crystal & space group & theory & ionic permittivity \\
\hline
CuHfLa$_2$O$_6$ & C2/m, No. 12 & ML-PBEsol+U & 22.7 \\